Estimates, from a fitted model

# ML-estimated unit-cell parameter c [ångströms]; ML-estimated average volume per atom [Å³]; ML-estimated thermal conductivity [W m⁻¹ K⁻¹]; ML-estimated linear coefficient of thermal expansion [10⁻⁶/K]
P-62m IrInZr: 3.543, 19.0, 9.2, 9.9
P63/m SmGe3O5: 6.45, 14.7, 2.17, 11.7
I4/mmm EuNi1.9Co0.1As2: 10.81, 16.8, 11.8, 17.3
P4/nmm SrPPd0.75Pt2.25: 6.29, 18.1, 14.1, 11.9
R-3c Na3Pr14Fe6O36: 15.11, 12.7, 1.96, 11.1
barium hexafluoroplatinate (R-3): 7.77, 14.4, 1.20, 20.7
R-3m Mg2Pr3P3O14: 11.51, 12.0, 2.46, 10.0
P63/mmc Co2.1GeRh0.9: 5.38, 12.2, 20.6, 12.2
P63/mcm Ta0.03Ti4.994Si2.44Al0.536: 5.38, 15.7, 9.6, 10.4
P-6m2 Co3O: 4.528, 10.4, 15.0, 12.3
P63/mmc SmCr0.906Ge2.4Si0.6: 6.47, 17.8, 2.95, 14.0
P4/nmm PbNaBrO: 12.69, 24, 1.09, 24.1
R-3m ZnCePSe: 17.24, 24, 2.36, 12.0
I4/mcm Ce10Al5Br4: 10.84, 28, 2.32, 16.5
R-3 Na3ErBr6: 16.27, 31, 0.82, 34.3
R-3c Ga7Au3Sm: 15.68, 18.1, 16.9, 15.9
P-3m1 CuCl2O8: 7.03, 13.7, 2.21, 25.9
P63/mcm Y5Si1.22Sb1.78: 6.88, 26, 1.40, 11.6
I4/mmm Zn2BaF6: 7.69, 13.6, 2.01, 15.1
I4/mmm Ni2DyGe2: 9.85, 15.9, 21.5, 12.7
P63/mcm Al3V5: 6.66, 14.4, 9.3, 10.1
I4/mmm CuRb2H4: 14.10, 20, 1.51, 30.7
P63/mmc W2RuAl: 5.49, 14.8, 25.4, 6.8
P4/nmm MoEuBaF: 12.46, 26, 1.83, 18.8
R-3 BaV0.4Co2As1.6O8: 21.23, 13.0, 2.31, 12.3
P4/nmm LiBPd2S4: 6.66, 17.9, 4.75, 13.2
R-3 NiGeB2O6: 13.85, 8.6, 10.1, 7.9
R-3m InAs3: 13.58, 23, 2.09, 12.5
P-6m2 MgP4Ir6: 4.060, 14.1, 11.5, 8.6
R-3m TmKO2: 20.33, 15.5, 5.6, 13.4
P-3 Tl2SiSb2S6: 7.98, 26, 0.57, 18.3
P4/mnc Tc3Gd2Si5: 5.20, 16.5, 4.97, 9.5